Estimated by a model fitted to DFT

| Crystal | System | Method | Remark | Transition level above valence band (+4/+2) [eV] |
|---|---|---|---|---|
| zinc-blende GaP | I on P's site next to I on P's site | estimated HSE06 | shallow levels aren't counted | 1.25 |